Estimates, from a fitted model

# ML-estimated fundamental band gap [eV]; ML-estimated highest phonon frequency [cm^-1]; ML-estimated melting point [K]; ML-estimated mean atomic volume [Å³]; ML-estimated Young's modulus [gigapascals]
Sn0.4912Ge0.4912Te: 0.41 171 790 30 35.0
CoAl1.4Ga0.6O4: 3.59 758 2100 9.7 254
TaMgNaO4: 4.77 817 1700 11.8 157
Sr3V2Se4O16: 2.74 942 1200 14.6 66
Cs2IrCl5.4Br0.6: 1.46 353 710 30 16.1
ZnGdKSe3: 2.81 234 1400 28 42.3
BiSm8Te13Cl: 0.76 177 1600 30 71
Ca2Ge0.9C0.1 (space group Pnma): 1.10 288 1500 28 55
Zn1.84Cd0.16H8S3N2O12: 6.04 2932 660 9.7 45.8
InYSr2Se5: 2.36 251 1500 28 58
BaLa0.6Sb0.4AgTe3: 1.11 160 1300 33 49.8
Lu11P4S22: 2.42 482 1600 21 82
MnKC3O3: 2.93 1831 1000 14.3 48.0
Si0.94Ge0.06SeS: 2.59 595 970 26 23.2
LaGaS0.15O2.85: 4.14 703 1800 12.4 192
PdMg3K5Br9Cl6: 2.05 341 730 29 22.0